Machine-learning estimates, not calculations

{"formula": "4H-SiC", "sg": "P63mc", "case": "Bi on C's site next to Sc on Si's site", "xc": "ML-predicted HSE06", "binding energy of the complex (positive means attraction) for (Bi_C-Sc_Si)⁺ from Bi_C⁺ + Sc_Si⁰ [eV]": 1.33}